All results below come from a machine-learned surrogate that estimates what the named method would give; none is a calculation or measurement. Some random noise has been added.

ML-HSE06 puts the defect-defect binding energy for Al on a host lattice site adjacent to the Pt-on-Ge substitution in Ge (remark: all defects neutral) at 0.4 eV.
The table lists the ML-HSE06 interstitial binding energy (relative to the existing neutral cluster and a distant neutral interstitial, positive if bound) for Ge (Fd-3m) containing a single Li interstitial attached to a dopant-vacancy complex of composition S4V as 1.57 eV.
For germanium containing the Pd interstitial attached to the Sb2V cluster (remark: all defects neutral), ML-HSE06 gives the incremental interstitial binding energy as 2.3 eV.
For an interstitial Fe atom added to a vacancy decorated with three Al on adjacent substitutional sites in germanium, the neutral-interstitial binding energy expected from ML-HSE06 is about 2.1 eV.
Density functional theory with ML-HSE06 puts the defect-pair binding energy for Sb occupying one Si site next to a single Bi atom replacing Si in SiGe (remark: all defects neutral) at about 0.2 eV.
For the neutral-pair binding energy for one Sn atom in place of a host Si atom adjacent to a single Zr interstitial in Si, the ML-HSE06 value is 0.4 eV.
In this work, the pair binding energy for the 1NN complex of the C_Si substitutional defect with one Sc atom in place of a host Si atom in SiGe, ordered as zinc blende (the real alloy is random) (remark: all defects neutral) at the ML-HSE06 level is about 0.0 eV.
ML-HSE06 predicts the interstitial binding energy (relative to the existing neutral cluster and a distant neutral interstitial, positive if bound) for a single Bi3V defect in Ge with an extra Al atom between lattice sites attached to be about 2.2 eV.
According to ML-HSE06, the trap binding energy (last interstitial only, all species neutral, positive if trapped) for silicon containing interstitial Hf attached to the dopant-decorated vacancy Ga2V equals 2.9 eV.
The ML-HSE06 prediction for the interstitial trapping energy of Al at an interstitial site attached to a cluster of two In substituted next to a vacancy in Ge (remark: all defects neutral) is 3.52 eV.
The neutral-state binding energy obtained with ML-HSE06 for one Cd atom in place of a host Si atom in the first coordination shell of the Ru-on-Ge substitution in SiGe, ordered as zinc blende (the real alloy is random) is 0.24 eV.
We consider a complex of a substitutional Cu atom and a single Co interstitial at nearest-neighbour separation in germanium, for which the ML-HSE06 neutral complex binding energy is 1.61 eV.
